Machine-learning estimates, not calculations

* Co<sub>2</sub>MnSn(111)/Ti<sub>5</sub>Al<sub>2</sub>C<sub>3</sub>(0001): ML-predicted r2SCAN+rVV10 W<sub>sep</sub> 4.94 J/m²